Predictions of a model fitted to DFT for real and hypothetical materials

[ML-r2SCAN meta-GGA] Ag2GaBS4 [I-4]: hole eff. mass = 1.19 m₀
[ML-r2SCAN+rVV10] mercury copper selenide (HgCuSe2) [R3m], Cu/Hg site exchange, charge: 0: E_f (close antisite pair) = 0.06 eV
[an ML model of the study of a defect (r2SCAN, against HSE06's band edges)] In2GaAlP4 [P2221], interstitial Mg (remark: further charges may be stable): defect formation energy E_f (EF at midgap, most favorable chemical potentials) = 2.05 eV
[ML-RPBE] Hf-Au compound HfAu3 [Pm-3m], (110) surface: H adsorption energy (RPBE) = -0.11 eV
[ML-GGA-PBEsol] silver cobalt sulfide (AgCo2S4) [P1]: electrical resistivity at 300 K = 146 μΩ-cm
[ML-r2SCAN meta-GGA] ordered Hf0.2Ti0.8O2 [P4_2/mnm]: estimated band gap = 2.38 eV
[ML-r2SCAN meta-GGA] a-(SiO2)0.87(P2O5)0.13 (remark: a learned potential made the glass): static relative permittivity = 4.03
[ML-r2SCAN meta-GGA] gadolinium bismuth oxide (GdBi3O6) [Cm]: high-frequency dielectric constant ε∞ (r2SCAN) = 5.58
[ML-r2SCAN+rVV10] single-layer InSe contacted by Pt(111): energy per unit area to separate the interface into unrelaxed slabs = 0.88 J/m2
[ML-r2SCAN+U] zinc nickel oxide (Zn2Ni2O5) [Cmm2], O/Zn site exchange, charge: 0: E_f (close antisite pair) = 4.21 eV
[an ML model of a calculation of effective masses (r2SCAN on HSE06's structure, without spin-orbit coupling)] lithium magnesium lanthanum oxide (LiMgLaO3) [Cmc2_1]: ⟨mh*⟩ = 2.21 m₀
[ML-r2SCAN meta-GGA] interface between CuGa2 and β-Ga2O3(100): interface energy = 1.33 J/m2